Machine-learning estimates, not calculations

crystal & symmetry & system & theory & remark & result \\
\hline
zinc-blende BAs & - & nearest-neighbour configuration of an interstitial Li atom and the Cl_As substitutional defect & surrogate HSE06 & shallow levels aren't counted & +2/+1 transition level relative to the CBM (downward) 1.33 eV \\
3C-SiC & F-43m & P on the C sublattice immediately neighbouring one N atom in place of a host C atom & ML-HSE06 & - & neutral binding energy -0.44 eV \\
rutile SnO2 & P42/mnm & Ga at a site normally held by Sn in the first coordination shell of Cu on the Sn sublattice & ML-predicted HSE06 & shallow levels aren't counted & -3/-4 thermodynamic level (from VBM) 2.79 eV \\
zinc-blende InP & - & Ga on In's site next to interstitial O & estimated HSE06 & - & binding energy of the complex formed via Ga_In(0) + O_i(0) → Ga_In–O_i(0) 0.18 eV \\
monoclinic HfO2 & - & F_O-Ni_i pair & surrogate HSE06 & shallow levels aren't counted & ε(+2/+1) measured down from the conduction band edge 2.75 eV \\
wurtzite AlN & - & complex of La at an Al site and substitutional Ti on the Al sublattice & ML-HSE06 & - & binding energy (positive if they attract) (La_Al(0) + Ti_Al(+1) → La_Al–Ti_Al(+1)) 0.26 eV \\
beta-Si3N4 & - & vacancy of N next to a vacancy of Si & surrogate HSE06 & - & binding energy (positive if they attract) (v_N(-1) + v_Si(-2) → v_N–v_Si(-3)) 4.66 eV \\
α-Al2O3 & - & complex of Si on the Al site and Sn at an Al site & ML-HSE06 & shallow levels aren't counted & +2/0 level, VBM-referenced 5.28 eV \\
low quartz (SiO2) & - & C substituting for O in the first coordination shell of an extra O atom between lattice sites & ML-HSE06 & - & neutral-state association energy 4.55 eV \\
monoclinic Ga2O3 & - & interstitial Cr paired with a single O vacancy at nearest-neighbour distance & surrogate HSE06 & shallow levels aren't counted & +4/+2 thermodynamic level below the CBM 2.2 eV \\
bixbyite In2O3 & - & Hf on In's site next to a vacancy of In & surrogate HSE06 & - & binding energy (attraction positive) for Hf_In(+1) + v_In(-3) → Hf_In–v_In(-2) 1.51 eV \\
2H-WSe2 & - & Mg on W's site next to Mg on W's site & estimated HSE06 & - & fixed-charge binding energy for Mg_W(-1) + Mg_W(-1) → Mg_W–Mg_W(-2) 0.87 eV \\
bulk hexagonal BN & - & substitutional Ca on the B sublattice next to O substituting for N & ML-estimated HSE06 & - & binding energy with the Fermi level at the conduction band's bottom 2.94 eV \\
diamond-cubic Ge & Fd-3m & substitutional B on the Ge site and one Mg atom in place of a host Ge atom side by side & ML-estimated HSE06 & - & binding energy (positive if they attract) (B_Ge(-1) + Mg_Ge(-2) → B_Ge–Mg_Ge(-3)) -0.39 eV \\
silicon & - & Fe_i-Si_i pair & ML-predicted HSE06 & shallow levels aren't counted & +2/+1 level relative to the VBM 0.15 eV \\
quartz-type GeO2 & - & Ca on the Ge site paired with a Zr_Ge substitution & ML-predicted HSE06 & - & binding energy (positive if they attract) (between neutral defects) 0.88 eV \\
Y2O3 & - & As interstitial with charge +1, bixbyite & ML-r2SCAN & - & migration barrier 1.07 eV \\
ZnSe & F-43m & Pd(i) in charge state +1, zinc-blende & ML-estimated HSE06 & - & long-range migration barrier 0.24 eV \\
zinc-blende ZnTe & - & Sb on the Zn sublattice as a nearest neighbour of the Ca-on-Zn substitution & estimated HSE06 & shallow levels aren't counted & ε(+1/0) above the valence band maximum 1.26 eV \\
Ru & P63/mmc & vacancy-mediated B diffusion, hcp, on Ru's site, paired with a vacancy of Ru & ML-estimated r2SCAN & - & kinetic barrier to long-range diffusion 1.6 eV \\
InGaZnO4 & P2/m & single Re atom replacing In adjacent to one Mg atom in place of a host Zn atom, an ordered alloy & ML-predicted HSE06 & shallow levels aren't counted & transition level below conduction band (+1/0) 0.07 eV \\
HfSiO4 & I41/amd & nearest-neighbour pair of one Fe atom in an interstitial position and one B atom in place of a host Si atom & surrogate HSE06 & - & binding energy (positive if they attract) (between neutral defects) 4.21 eV \\
monoclinic ZrO2 & P21/c & In on the Zr site beside a Hf_Zr substitution & ML-HSE06 & shallow levels aren't counted & transition level above valence band (+1/0) 0.41 eV \\
wurtzite ZnO & P63mc & complex of a single Li interstitial and B at a site normally held by Zn at nearest-neighbour separation & ML-estimated HSE06 & - & energy lowering upon pairing, B_Zn(+1) + Li_i(+1) → B_Zn–Li_i(+2) -0.22 eV \\
anatase TiO2 & I41/amd & antimony on the titanium site next to a beryllium atom at an interstitial site & ML-predicted HSE06 & - & binding energy associated with Sb_Ti(+1) + Be_i(+2) + 2 e⁻ → Sb_Ti–Be_i(+1) -0.15 eV \\
sinoite (Si2N2O) & - & nearest-neighbor pair of S in place of one N atom and a S_N substitution & estimated HSE06 & - & energy gain upon S_N(-1) + S_N(+1) → S_N–S_N(0) 1.22 eV \\
2H-MoS2 & - & chlorine atom at an interstitial site paired with a Cu_i interstitial & ML-estimated HSE06 & - & defect-pair binding energy for Cl_i(0) + Cu_i(0) → Cl_i–Cu_i(0) 0.92 eV \\
zircon, ZrSiO4 & - & mobile interstitial Br carrying total charge +1 & surrogate r2SCAN & - & activation energy for migration 0.28 eV \\
2H-WS2 & - & Cl at a site normally held by S next to an interstitial Mn atom & estimated HSE06 & - & neutral complex dissociation energy 0.58 eV \\
fcc Pt & - & vacancy-mediated Ca_Pt (V_Pt partner) & ML-estimated r2SCAN & - & migration barrier 1.71 eV \\
ceria (CeO2) & Fm-3m & In on Ce's site next to interstitial Cl & surrogate HSE06 & shallow levels aren't counted & thermodynamic +2/+1 level above the valence band 0.72 eV \\
rhombohedral LaAlO3 & R-3c & Ni at an interstitial site next to the V_O defect & ML-estimated HSE06 & - & binding energy (positive if they attract) (Fermi level at mid-gap) 0.21 eV \\